Surrogate-model predictions:

Calculations on amorphous Ge₁₄Sb₁₈Te₆₈ with an ML model of a learned potential yield a density of 5.7 g/cm³. Calculations on amorphous S₅₉Sb₂₁Si₂₀ with an ML model of a learned potential yield a density of 2.7 g/cm³. Calculations on amorphous Si₀.₆₅La₀.₃₅OxNy (N/(N+O) = 0.32) with an ML model of a learned potential yield a density of 4.2 g/cm³. Calculations on amorphous Ta₀.₄₄Si₀.₃₁Al₀.₂₅O₂.₀₉₅ with an ML model of a learned potential yield a density of 4.5 g/cm³. With an ML model of a learned potential, we obtain for amorphous Ge₂₁S₂₃Sb₈Te₄₈ a density of 4.7 g/cm³. Calculations on amorphous Ga₄₈Ge₁₅S₃₇ with an ML model of a learned potential yield a density of 4.0 g/cm³. Calculations on amorphous Sc₀.₅₃Si₀.₄₇O₁.₇₃₅ with an ML model of a learned potential yield a density of 3.0 g/cm³. With an ML model of a learned potential, we obtain for amorphous Al₀.₅₅Si₀.₃₄Y₀.₁₁O₁.₆₇ a density of 2.9 g/cm³. Calculations on amorphous Si₀.₅₁La₀.₄₅Ta₀.₀₄O₁.₇₉₅ with an ML model of a learned potential yield a density of 4.6 g/cm³. With an ML model of a learned potential, we obtain for amorphous Si₀.₆₇Ta₀.₂₄Y₀.₀₉OxNy (N/(N+O) = 0.05) a density of 3.7 g/cm³. Calculations on amorphous Ga₀.₅₆Sr₀.₂₆Y₀.₁₈OxNy (N/(N+O) = 0.35) with an ML model of a learned potential yield a density of 4.5 g/cm³. Calculations on amorphous Si88Ta12 oxynitride with 36% N with an ML model of a learned potential yield a density of 3.3 g/cm³. Calculations on amorphous Al₀.₇₆Ti₀.₂₄OxNy (N/(N+O) = 0.29) with an ML model of a learned potential yield a density of 3.4 g/cm³. Calculations on amorphous Ge₁₈Si₈₂ with an ML model of a learned potential yield a density of 4.0 g/cm³. With an ML model of a learned potential, we obtain for amorphous Te15Ge9As60S16 a density of 4.4 g/cm³. With an ML model of a learned potential, we obtain for amorphous Al₀.₄₄Y₀.₃₁Si₀.₁₄Ta₀.₁₁O₁.₆₈ a density of 4.3 g/cm³. With an ML model of a learned potential, we obtain for amorphous Mg53Al36La6Si5 oxide a density of 3.2 g/cm³. Calculations on amorphous As₂₃Se₃₄Te₄₃ with an ML model of a learned potential yield a density of 5.0 g/cm³. Calculations on amorphous As₁₅Ge₁₄S₁₈Se₅₃ with an ML model of a learned potential yield a density of 3.7 g/cm³. With an ML model of a learned potential, we obtain for amorphous Sb28Ge16Se32S24 a density of 4.4 g/cm³. With an ML model of a learned potential, we obtain for amorphous As₃₄S₄₀Si₁₀Te₁₆ a density of 3.4 g/cm³. With an ML model of a learned potential, we obtain for amorphous Si78La22 oxynitride with 29% N a density of 3.6 g/cm³. With an ML model of a learned potential, we obtain for amorphous Sb₄₅Si₂₆Te₂₉ a density of 5.2 g/cm³. With an ML model of a learned potential, we obtain for amorphous Si75Al25 oxynitride with 38% N a density of 2.7 g/cm³. Calculations on amorphous Ge₈Te₉₂ with an ML model of a learned potential yield a density of 5.7 g/cm³. Calculations on amorphous Ge₁₄Se₈₆ with an ML model of a learned potential yield a density of 4.0 g/cm³. With an ML model of a learned potential, we obtain for amorphous Al₀.₈₂Si₀.₁₃Ta₀.₀₅O₁.₆₁₅ a density of 3.2 g/cm³. With an ML model of a learned potential, we obtain for amorphous Al42Mg38Si12Ti8 oxide a density of 2.9 g/cm³. With an ML model of a learned potential, we obtain for amorphous Si70Al20La10 oxynitride with 22% N a density of 3.0 g/cm³. With an ML model of a learned potential, we obtain for amorphous S₄₉Te₅₁ a density of 4.4 g/cm³. Calculations on amorphous Ga₉Ge₁₄Se₂₀Te₅₇ with an ML model of a learned potential yield a density of 5.1 g/cm³. With an ML model of a learned potential, we obtain for amorphous Al48Ti27As25 oxide a density of 3.5 g/cm³.